Estimates, from a fitted model

# ML-estimated Poisson's ratio; ML-estimated thermal conductivity [W m⁻¹ K⁻¹]; ML-estimated volume per atom [Å³ per atom]; ML-estimated formation energy [eV/at.]; ML-estimated melting temperature [K]
Ti₄.₉₆₁Ta₀.₁Ge₂.₄₇₇Al₀.₄₆₂ is 0.25 5.5 16.26 -0.66 2032
Ti₂P₈C₉N is 0.29 7.0 18.05 0.26 811
SiTi₆ZnC₄ is 0.20 25.4 12.23 -0.86 2359
KGa₀.₆Ge₀.₄ is 0.26 1.16 31.9 -0.26 848
La₁.₉₆Zr₀.₀₄C₂.₉₃₁ is 0.29 2.91 17.13 -0.34 1921
CaFe₂As₁.₉₃P₀.₀₇ (I4/mmm, #139) is 0.32 2.91 17.14 -0.59 1441
Pd3Pb4 is 0.37 20.2 22.0 -0.29 841
Rh3C2 is 0.36 17.7 11.05 0.04 1589
auric iodide is 0.28 0.71 37.5 -0.06 504
Nb₃Al₄ (R3̄m, #166) is 0.24 16.9 16.41 -0.40 1913
Co₃Sn₄ is 0.28 7.9 17.45 -0.10 1183
AuGe is 0.37 37.7 18.70 -0.01 680
Sb2CdNi2Ti is 0.30 3.02 18.49 -0.46 1230
Nb₁.₂Ge₂.₈ is 0.20 15.0 16.37 -0.36 1692
KGe₂As₂ is 0.24 2.53 26.3 -0.30 941
Ca6CdGe2H2O4 is 0.23 1.63 17.15 -1.86 1486
TlBiAs₂S₆ is 0.27 0.60 24.3 -0.25 790
Re₅Si₃ is 0.31 12.8 13.66 -0.28 2304
Fe₇Co is 0.30 70 11.82 -0.02 1694
Y₀.₅Pd₀.₅ is 0.35 47.6 21.6 -0.86 1695
C₀.₉₉B₀.₀₁ is 0.08 1305 5.84 -0.02 2280
Dy₂Ti₃O₉ is 0.28 2.17 11.76 -3.59 2057
TiGeRu₂Pb is 0.30 3.55 16.79 -0.38 1502
YB₅.₆₄Ga₀.₃₆ is 0.26 33.9 10.01 -0.44 2479
Sn₃V₂Zr₁₈ is 0.31 5.1 21.9 -0.30 1716
RbGa3F10 is 0.25 2.94 13.13 -3.00 1044
GdBi₄Pd₂Pt₂ is 0.37 10.5 22.4 -0.57 1225
Gd₂Zn₂GeH₂O₈ is 0.32 2.13 11.46 -2.40 1394
Tl₃SeCl₉ is 0.30 0.462 27.7 -0.78 580
La₃NbInH₃O₁₀ is 0.30 1.20 12.56 -2.73 1440
Mn₂GaC (P6₃/mmc, #194) is 0.24 16.4 11.54 -0.15 1431
Ti₃B₂ (P4/mbm, #127) is 0.19 37.2 11.91 -0.70 2308